Approximate values: calculated results with some random noise added.

Evaluating the (-/0) charge transition level above the VBM for the boron-boron pair (B_Si–B_Si) in quartz (silica) (P3_221) (remark: the host may rearrange around B_Si–B_Si(0)) with approximate PBE0 gives about 4.1 eV.
Note on the vacancy-gallium pair (v_O–Ga_Zr) in monoclinic zirconia (P2_1/c): (2-/-) charge transition level above the VBM with approximate PBE0 is about 4.87 eV.
The short answer is that the approximate hybrid DFT (HSE06) (0/+) charge transition level above the VBM for the vacancy-scandium pair (v_Al–Sc_Al) in AlN (aluminum nitride) (remark: Sc_Al–v_Al can rearrange into a lower defect) is about 1.2 eV.
In the case of the vacancy-nitrogen pair (v_Y–N_O) in cubic yttrium oxide, the (3-/0) charge transition level above the VBM from approximate PBE0 is about 3.95 eV.
We consider the tungsten-strontium pair (W_Hf–Sr_Hf) in ordered Hf0.5Zr0.5O2 (Pc, alloy in an ordered configuration), for which the approximate hybrid DFT (HSE06) (-/0) charge transition level above the VBM is about 3.32 eV.
